These calculated values have been blurred a little, so none is exact.

When a-Ni0.50Si0.50/Si (contact sample 3, dopant: Sb_Si, plane 4, site 1, NN: 4 Si) is treated with approximate r²SCAN (VASP, relaxed), the ΦBn shift is about -1.1 eV.
As for N_O-Ba_Hf in monoclinic HfO2, the E_bind for Ba_Hf[−2] + N_O[−1] ⇌ (Ba_Hf-N_O)[−3] (positive = bound) with approximate r2SCAN comes out at about -1.0 eV.
With the approximate HSE06 functional, the (0/−2) charge transition level below the CBM for C_i-Si_C in 4H-SiC (remark: at or just beyond a band edge in HSE06) works out to 0.16 eV.
For O on F's site next to O on F's site in CaF2 (Fm-3m), we find the approximate r2SCAN metastable (0/−1) charge transition level above the VBM to be about 3.79 eV.
Going by approximate HSE06, the energy difference ΔE (N site in the 2nd GaN atomic plane minus main interfacial site) for Bi in place of N at the interface of AlN on GaN(0001) (2.85×10¹⁴ per cm²) should be about -0.03 eV.
According to approximate r2SCAN, the valence band offset (In0.5Ga0.5As relative to InP) for the In0.5Ga0.5As/InP(001) interface equals 0.3 eV.
Next is H_i-Be_B in hexagonal BN, where approximate HSE06 puts the metastable (−1/−2) charge transition level below the CBM at about 2.7 eV.
In approximate r2SCAN, the (+3/+2) charge transition level above the VBM associated with V_C-Cl_C in 4H-SiC is about 0.3 eV.
Result for vacancy-assisted diffusion of substitutional Ta on Rh sites in Rh, approximate r2SCAN level, vacancy formation energy (Evf): 2.0 eV.
Checked the approximate r²SCAN+rVV10 work of separation without relaxation for monolayer h-BN on Fe(110) and got 1.09 J/m^2.
Within the approximate r²SCAN+rVV10 with HSE06 band edges approximation, the valence band offset (La2SiO5 relative to MgSe2) for the monoclinic La2SiO5(010)/cubic MgSe2(100) heterointerface takes the value -1.98 eV.
Question: For the hexagonal close-packed Lu(10-11)/half-Heusler YNiSb(110) interface (remark: this method failed a lab check: work of separation), what is the ideal work of separation (W_sep) in approximate r²SCAN+rVV10? Answer: 2.29 J/m^2.
For the barrier to long-range migration in three dimensions of P migration by the interstitial mechanism in Cu2O (Pn-3m, cuprite, charge +1) (remark: At the highest saddle the closed shell isn't the lowest electronic state), approximate r2SCAN yields about 1.76 eV.
The approximate r²SCAN+rVV10 result for the separation work of Ni(111) on MgWO4(010) (wolframite structure) (remark: this method failed a lab check: a work of adhesion's change between two substrates) is 0.29 J/m^2.
Based on approximate r²SCAN (VASP, relaxed), the ΔE_seg (bulk reference) for substitutional B on Si site 2 (2 Ti, 3 Ge and 1 Si neighbors) in the amorphous Ti0.33(Si,Ge)0.67 contact layer on Si0.5Ge0.5 (sample 3) is estimated at -0.1 eV.
Question: For tetragonal Ta5Si3(110) on top of half-Heusler YNiSb(110) (remark: this method failed a lab check: a barrier's change between two metals on one substrate), what is the barrier height ΦBn in approximate r²SCAN+rVV10 with HSE06 band edges? Answer: 0.4 eV.
